# Properties predicted by machine learning for known or invented materials (not simulated directly)

With ML-r2SCAN+rVV10 and r2SCAN, we obtain for orthorhombic ordered I0.75Cl0.25NO3 (space group Pmn21) a polaron binding energy for holes of 229 meV.

Calculations on orthorhombic SiSeTe (space group Ima2) with ML-r2SCAN+rVV10 and r2SCAN yield a polaron binding energy for holes of 26.0 meV.

With ML-r2SCAN+rVV10 and r2SCAN, we obtain for orthorhombic NO3Cl (space group P212121) a polaron binding energy for holes of 259 meV.

Calculations on orthorhombic LuInTe3 (space group Cmc21) with ML-r2SCAN+rVV10 and r2SCAN yield a polaron binding energy for holes of 14.2 meV.

With ML-r2SCAN, we obtain for orthorhombic Mg5W3S2O20 (space group Fmm2) a polaron binding energy for holes of 459 meV.

Calculations on hexagonal Mg3(BO3)P (space group P63/mmc) with ML-r2SCAN yield a polaron binding energy for holes of 242 meV.

With ML-r2SCAN, we obtain for orthorhombic Rb3AgO2 (space group Ibam) a polaron binding energy for holes of 171 meV.

Calculations on La6Se3S3O4 (space group Cc) with ML-r2SCAN+rVV10 and r2SCAN yield a polaron binding energy for holes of 103 meV.

With ML-r2SCAN+rVV10 and r2SCAN, we obtain for CuAuSe4 (space group P21/m) a polaron binding energy for holes of 2.36 meV.

Calculations on monoclinic K2Ag6SO3 (space group C2/m) with ML-r2SCAN yield a polaron binding energy for holes of 58 meV.

With ML-r2SCAN+rVV10 and r2SCAN, we obtain for triclinic Ca3Be15Ga4SbP15 (space group P-1) a polaron binding energy for holes of 22.3 meV.

With ML-r2SCAN, we obtain for orthorhombic Sc2TeSe2 (space group Immm) a polaron binding energy for holes of 20.9 meV.